Estimated by a model fitted to DFT

PbS(100) on top of CoF2(100) by ML-r2SCAN+rVV10 → interfacial work of separation 0.38 J m⁻²
YCuS2(100) on top of SnO(001) by ML-r2SCAN+rVV10 → interfacial work of separation 0.45 J m⁻²
Sc2O2S(0001) on top of PbS(110) by ML-r2SCAN+rVV10 → interfacial work of separation 0.46 J m⁻²
interface between Na(110) and NaCl(110) (rock salt structure) by ML-r2SCAN+rVV10 (remark: this method failed a lab check: a work of adhesion's change between two substrates) → interfacial work of separation 0.33 J m⁻²
ScS(100) on top of TiIr3(110) by ML-r2SCAN+rVV10 → interfacial work of separation 3.48 J m⁻²
ScSb(100) on top of VRh3(110) by ML-r2SCAN+rVV10 → interfacial work of separation 2.9 J m⁻²